## Si1−xGex (x = 0.59375)/Si1−xGex (x = 0.28125) interface, coherently strained to (001)-oriented Si0.75Ge0.25
ML-HSE06+SOC results
remark: this method failed a lab check
VBM of the first layer relative to the second layer: 0.3 eV

## GaSb/InAs1−xSbx (x = 0.125) interface, coherently strained to (001)-oriented In0.625Ga0.375Sb
ML-HSE06+SOC results
remark: this method failed a lab check
VBM of the first layer relative to the second layer: 0.4 eV

## InP/In0.6875Ga0.3125As0.6875Sb0.3125 interface, coherently strained to (001)-oriented GaAs0.75Sb0.25
ML-HSE06+SOC results
remark: this method failed a lab check
VBM of the first layer relative to the second layer: -1.0 eV

## InxAl1−xAs (x = 0.3125)/InxGa1−xP (x = 0.3125) interface, coherently strained to (001)-oriented AlAs0.5625P0.4375
ML-HSE06+SOC results
remark: this method failed a lab check
VBM of the first layer relative to the second layer: 0.3 eV

## Si1−xGex (x = 0.34375)/Si1−xGex (x = 0.53125) interface, coherently strained to (110)-oriented Ge
ML-HSE06+SOC results
remark: this method failed a lab check
VBM of the first layer relative to the second layer: -0.1 eV

## InAs1−xPx (x = 0.6875)/AlAs1−xPx (x = 0.0625) interface, coherently strained to (001)-oriented InP
ML-HSE06+SOC results
remark: this method failed a lab check
VBM of the first layer relative to the second layer: 0.1 eV

## CdTe/InxAl1−xSb (x = 0.4375) interface, coherently strained to (110)-oriented In0.6875Al0.3125Sb
ML-HSE06+SOC results
remark: this method failed a lab check
VBM of the first layer relative to the second layer: -0.5 eV

## AlAs1−xSbx (x = 0.6875)/In0.4375Ga0.5625As0.0625Sb0.9375 interface, coherently strained to (001)-oriented AlSb
ML-HSE06+SOC results
remark: this method failed a lab check
VBM of the first layer relative to the second layer: -0.6 eV

## In0.25Ga0.75As0.6875Sb0.3125/In0.25Ga0.75As0.5Sb0.5 interface, coherently strained to (001)-oriented InP
ML-HSE06+SOC results
remark: this method failed a lab check
VBM of the first layer relative to the second layer: -0.2 eV

## GaSb/InAs1−xPx (x = 0.9375) interface, coherently strained to (001)-oriented InP
ML-HSE06+SOC results
remark: this method failed a lab check
VBM of the first layer relative to the second layer: 1.2 eV

## GaAs1−xSbx (x = 0.3125)/GaAs1−xPx (x = 0.875) interface, coherently strained to (001)-oriented GaAs
ML-HSE06+SOC results
remark: this method failed a lab check
VBM of the first layer relative to the second layer: 0.7 eV

## In0.4375Al0.5625As/Al0.25Ga0.75Sb on InP(001)
ML-HSE06+SOC results
remark: this method failed a lab check
VBM of the first layer relative to the second layer: -1.1 eV

## Si1−xGex (x = 0.40625)/GaAs interface, coherently strained to (001)-oriented Si0.25Ge0.75
ML-HSE06+SOC results
remark: this method failed a lab check
VBM of the first layer relative to the second layer: 0.1 eV

## Si0.71875Ge0.28125/Ge0.96875Sn0.03125 on Ge0.9Sn0.1(001)
ML-HSE06+SOC results
remark: this method failed a lab check
VBM of the first layer relative to the second layer: -0.4 eV

## InAs1−xPx (x = 0.4375)/InAs1−xPx (x = 0.25) interface, coherently strained to (110)-oriented GaSb
ML-HSE06+SOC results
remark: this method failed a lab check
VBM of the first layer relative to the second layer: 0.0 eV

## In0.25Al0.75As/In0.125Ga0.875As on GaAs0.5625P0.4375(110)
ML-HSE06+SOC results
remark: this method failed a lab check
VBM of the first layer relative to the second layer: -0.4 eV